These calculated values have been blurred a little, so none is exact

4H-SiC (P63mc), one C atom in place of a host Si atom directly beside O at a site normally held by C by approximate HSE06 → defect-pair binding energy for C_Si(0) + O_C(0) → C_Si–O_C(0) 2.53 eV
polar orthorhombic HfO2, F_O-Sr_Hf complex by approximate HSE06 (remark: the host may rearrange around F_O–Sr_Hf(+1)) → E(+1/-1) − E_VBM 1.13 eV
wurtzite GaN, O_N substitutional defect with a vacancy on the Ga sublattice as its nearest neighbour by approximate HSE06 → (0/-1) level measured from the valence band maximum 1.43 eV
θ-Al2O3, Ta on interstitial sites [+5] by approximate HSE06 (remark: r2SCAN's barrier changed by +0.77 eV from the smaller supercell to the larger, so it may not be converged in the cell's size; In r2SCAN a form with the displaced host atom further from the guest, or the host further rearranged, lies up to 0.3 eV below the lowest compact form; The r2SCAN search in 240 sites also met a path whose top is at only about 2.1 eV) → activation energy for migration (along [0 1 0]) 1.81 eV